Estimated by a model fitted to DFT

| Formula | Method | Remark | Work of separation [J/m²] |
|---|---|---|---|
| P-6m2 WN(10-10) on a Pn-3m Cu2O(110) substrate | ML-estimated r²SCAN+rVV10 | this method failed a lab check: work of separation | 1.4 |
| Pm-3m Ni3Si(111) on a F-43m ZnTe(111)B substrate | ML-estimated r²SCAN+rVV10 | this method failed a lab check: work of separation | 1.28 |
| Cmcm YGe3(010) on a P-4m2 AlGaAs2(001) [zincblende (100)] substrate | ML-estimated r²SCAN+rVV10 | this method failed a lab check: work of separation | 2.07 |
| Fm-3m PaN(111) on a Pnma PdGe(011) substrate | ML-estimated r²SCAN+rVV10 | - | 3.47 |
| Fd-3m HfMo2(100) on a Fm-3m AgCl(100) substrate | ML-estimated r²SCAN+rVV10 | this method failed a lab check: work of separation | 2.92 |
| Pmmn CuTe(001) on a Fm-3m DyH2(111) substrate | ML-estimated r²SCAN+rVV10 | - | 1.18 |
| P63/mmc Zr2N2S(0001) on Fm-3m K2Te(111) | ML-estimated r²SCAN+rVV10 | - | 0.27 |
| P4/mmm Sr2Nb5O9(001) on F-43m GaP(110) | ML-estimated r²SCAN+rVV10 | this method failed a lab check: work of separation | 0.91 |
| P-6m2 WC(11-20) on a Fm-3m Rh(110) substrate | ML-estimated r²SCAN+rVV10 | - | 4.81 |
| Pm-3m YbHg(100) on a Fm-3m Au(100) substrate | ML-estimated r²SCAN+rVV10 | - | 2.98 |
| P-43m Cu3TaTe4(110) on a P31c Ge3N4(10-10) substrate | ML-estimated r²SCAN+rVV10 | - | 1.27 |
| Fm-3m ZrB12(100) on a Fm-3m YB12(100) substrate | ML-estimated r²SCAN+rVV10 | - | 5.4 |
| film of Al(111) on Sn-terminated SrSnO3(010) | ML-estimated r²SCAN+rVV10 | this method failed a lab check: a work of adhesion's change between two substrates | 2.05 |
| Fd-3m LiZn(111) on Pm-3n W(111) | ML-estimated r²SCAN+rVV10 | - | 3.39 |
| Fm-3m Co2MnAl(100) on P-3m1 SnSe2(0001) | ML-estimated r²SCAN+rVV10 | this method failed a lab check: work of separation | 2.45 |
| Cmcm NiB(111) on Pnma SrRuO3(010) | ML-estimated r²SCAN+rVV10 | - | 2.48 |
| Fd-3m HfMo2(111) on R-3m PtCoO2(0001) | ML-estimated r²SCAN+rVV10 | - | 6.97 |
| P42/mnm MoO2(001) on a Pm-3m CoAl(111) substrate | ML-estimated r²SCAN+rVV10 | - | 2.85 |
| R-3m PtCoO2(11-20) on an I41md TaP(101) substrate | ML-estimated r²SCAN+rVV10 | - | 2.78 |
| Fd-3m ZnAl2S4(111) on a R-3m RbHoSe2(0001) substrate | ML-estimated r²SCAN+rVV10 | - | 0.82 |
| Im-3m W(100) on a Cmcm Fe3Al2Si4(010) substrate | ML-estimated r²SCAN+rVV10 | - | 4.84 |
| I4/mmm HfH2(112) on an I4/mcm Fe2B(001) substrate | ML-estimated r²SCAN+rVV10 | - | 2.98 |
| Cmcm TaB(010) on Fm-3m K2PtCl6(100) | ML-estimated r²SCAN+rVV10 | this method failed a lab check: work of separation | 1.07 |
| Fm-3m Ir(100) on a R-3m RbHoS2(10-14) substrate | ML-estimated r²SCAN+rVV10 | this method failed a lab check: work of separation | 1.73 |
| R-3m Pt3Te4(0001) on a P-3m1 SrZn2P2(0001) substrate | ML-estimated r²SCAN+rVV10 | this method failed a lab check: work of separation | 0.8 |
| P42/mnm IrO2(101) on a Pmc21 InGaN2(010) [wurtzite (10-10)] substrate | ML-estimated r²SCAN+rVV10 | this method failed a lab check: work of separation | 1.73 |
| Fm-3m VN(100) on a P63/mmc Nb2GaC(10-10) substrate | ML-estimated r²SCAN+rVV10 | - | 1.86 |
| Pm-3m LaMg(100) on a Pnma IrGe(001) substrate | ML-estimated r²SCAN+rVV10 | - | 3.14 |
| P63/mmc MnAs(10-10) on an I4/mcm Mo2B(101) substrate | ML-estimated r²SCAN+rVV10 | - | 2.9 |
| P-3m1 Ti2O(10-10) on P63/mcm Zr5Si3(10-11) | ML-estimated r²SCAN+rVV10 | - | 3.96 |
| P21/m NbSe3(001) on a P4/ncc Sr3SiO5(110) substrate | ML-estimated r²SCAN+rVV10 | this method failed a lab check: work of separation | 0.74 |
| Pm-3m NbO(100) on Fd-3m Ti2C(100) | ML-estimated r²SCAN+rVV10 | - | 5.29 |